Surrogate-model predictions

[ML-predicted r²SCAN+rVV10] MgCu2-type ZrW2(100)/B2 NdCd(100): work of separation = 3.9 J/m²
[ML-predicted r²SCAN+rVV10] tetragonal Pt3Ge(101)/hexagonal Tc(0001): work of separation = 4.6 J/m²